crystal & functional & remark & n-type SBH [eV] \\
\hline
Nb$_5$Si$_3$/In$_2$AsP (110) interface & ML-r2SCAN with HSE06 band edges & this method failed a lab check & -0.09 \\
PtTe on Ge(110) & ML-r2SCAN with HSE06 band edges & this method failed a lab check & 0.69 \\
Dy/4H-SiC (0001) interface & ML-r2SCAN with HSE06 band edges & this method failed a lab check; 4f levels left out & 1.14 \\
NbN/Si (110) interface & ML-r2SCAN with HSE06 band edges & this method failed a lab check & 0.48 \\
V$_2$H/GaN (10$\bar{1}$0) interface & ML-r2SCAN with HSE06 band edges & this method failed a lab check & 0.73 \\
ScNi$_2$/c-BN (110) interface & ML-r2SCAN with HSE06 band edges & this method failed a lab check & 2.89 \\
TaIr$_3$/α-Ga$_2$O$_3$ (0001) interface & ML-r2SCAN with HSE06 band edges & this method failed a lab check & 0.86 \\
Nb$_6$C$_5$/β-Ga$_2$O$_3$ (001) interface & ML-r2SCAN with HSE06 band edges & this method failed a lab check & 0.14 \\
NbO on AlN(0001) & ML-r2SCAN with HSE06 band edges & this method failed a lab check & 2.08 \\
BaGe6 on GaN(0001) & ML-r2SCAN with HSE06 band edges & this method failed a lab check & 0.25 \\
WP$_2$/AlSb (110) interface & ML-r2SCAN with HSE06 band edges & this method failed a lab check & 0.90 \\
WGe$_2$/InGaP$_2$ (110) interface & ML-r2SCAN with HSE06 band edges & this method failed a lab check & 0.82 \\